Estimates for ideal, clean interfaces

Calculations on Pt$_{5}$Se$_{4}$(001)/ScGe$_{2}$(010) with surrogate r²SCAN+rVV10 yield an interfacial work of separation of 2.26 J m⁻².

With surrogate r²SCAN+rVV10, we obtain for ZrRu(110)/Ba$_{2}$ZnAs$_{2}$(010) (remark: this method failed a lab check: work of separation) an interfacial work of separation of 1.45 J m⁻².

Calculations on cubic GeTe(110)/BeSe(110) with surrogate r²SCAN+rVV10 yield an interfacial work of separation of 0.26 J m⁻².

With surrogate r²SCAN+rVV10, we obtain for MgAl$_{2}$Se$_{4}$(0001)/SrTe(100) an interfacial work of separation of 0.24 J m⁻².

Calculations on monoclinic MoO$_{2}$(10-1)/Hf$_{2}$S(0001) with surrogate r²SCAN+rVV10 yield an interfacial work of separation of 4.55 J m⁻².

Calculations on NaScO$_{2}$(10-14)/Ca$_{3}$SiO(100) with surrogate r²SCAN+rVV10 yield an interfacial work of separation of 0.65 J m⁻².

With surrogate r²SCAN+rVV10, we obtain for Si$_{2}$N$_{2}$O(110)/ScN(100) an interfacial work of separation of 1.75 J m⁻².

Calculations on ThN(111)/SiC(100) (F-43m) with surrogate r²SCAN+rVV10 (remark: this method failed a lab check: work of separation) yield an interfacial work of separation of 5.27 J m⁻².

With surrogate r²SCAN+rVV10, we obtain for CaCN$_{2}$(11-20)/MgB$_{7}$(001) an interfacial work of separation of 1.27 J m⁻².

Calculations on tetragonal PbTiO$_{3}$(100)/AlP(110) with surrogate r²SCAN+rVV10 yield an interfacial work of separation of 1.21 J m⁻².

Calculations on P4/mmm NbRu(111) on Pnma Nb2C(100) with surrogate r²SCAN+rVV10 yield an interfacial work of separation of 4.77 J m⁻².

Calculations on LiZn(111)/Ar(100) with surrogate r²SCAN+rVV10 (remark: this method failed a lab check: work of separation) yield an interfacial work of separation of 0.11 J m⁻².

With surrogate r²SCAN+rVV10, we obtain for Nb$_{3}$Si$_{2}$(111)/bcc W(110) an interfacial work of separation of 4.67 J m⁻².

With surrogate r²SCAN+rVV10, we obtain for Si$_{2}$N$_{2}$O(110)/Cr$_{2}$O$_{3}$(01-12) an interfacial work of separation of 2.99 J m⁻².

With surrogate r²SCAN+rVV10, we obtain for Be(0001)/HfC(100) an interfacial work of separation of 2.08 J m⁻².

Calculations on Nb(111)/Pt(111) with surrogate r²SCAN+rVV10 yield an interfacial work of separation of 5.02 J m⁻².

With surrogate r²SCAN+rVV10, we obtain for Pm-3m SmRh(110) on P3121 AlPO4(10-10) (remark: this method failed a lab check: work of separation) an interfacial work of separation of 1.71 J m⁻².

Calculations on P4/mbm YB4(001) on Immm Rb2PtS2(001) with surrogate r²SCAN+rVV10 (remark: this method failed a lab check: work of separation) yield an interfacial work of separation of 1.24 J m⁻².

Calculations on Pd$_{16}$S$_{7}$(110)/YAg(110) with surrogate r²SCAN+rVV10 yield an interfacial work of separation of 3.49 J m⁻².

Calculations on Pd$_{7}$Se$_{4}$(010)/TiGa$_{3}$(001) with surrogate r²SCAN+rVV10 yield an interfacial work of separation of 2.73 J m⁻².

Calculations on Ti$_{8}$C$_{5}$(01-15)/BaZnF$_{4}$(010) with surrogate r²SCAN+rVV10 (remark: this method failed a lab check: work of separation) yield an interfacial work of separation of 0.94 J m⁻².

Calculations on AuI(001)/FeS$_{2}$(100) with surrogate r²SCAN+rVV10 yield an interfacial work of separation of 0.3 J m⁻².

Calculations on In(101)/NbAs$_{2}$(20-1) with surrogate r²SCAN+rVV10 yield an interfacial work of separation of 1.51 J m⁻².

With surrogate r²SCAN+rVV10, we obtain for TeO$_{3}$(0001)/GaPO$_{4}$(0001) an interfacial work of separation of 2.35 J m⁻².